crystal  symmetry  case  functional  occupied surface-state level above the bulk VBM [eV]
BaCaBeSbAs  P21/m  (10-1) surface  ML-r2SCAN+rVV10  0.123
BaB$_{4}$S$_{13}$  I4$_{1}$/amd, #141  (110) surface plane  ML-DFT (r2SCAN)  0.338
HfAs2O7  P-1  (010) surface  ML-DFT (r2SCAN)  0.84
Ba(SCN)2  C2/c  (111) surface  ML-DFT (r2SCAN)  0.212
LiAlO$_{2}$  R-3m, #166  (01-12) surface plane  ML-DFT (r2SCAN)  0.384
Na$_{2}$HgSiO$_{4}$  I-42m, #121  (102) surface plane  ML-DFT (r2SCAN)  0.321
TiZn$_{2}$SnF$_{12}$  P222, #16  (110) surface plane  ML-r2SCAN+rVV10  0.486
CaCeCl$_{5}$  C2/c, #15  (001) surface plane  ML-r2SCAN+U  0.230
RbNaMoS$_{4}$  P2$_{1}$/m, #11  (001) surface plane  ML-r2SCAN+rVV10  0.128
ordered Mg$_{2.25}$Cd$_{0.75}$Mo$_{2}$O$_{9}$  R-3m, #166  (0001) surface plane  ML-DFT (r2SCAN)  0.230
La2AlN3  C2/c  (001) surface  ML-DFT (r2SCAN)  0.195
ZnIrF6  P-31c  (0001) surface  ML-DFT (r2SCAN)  0.179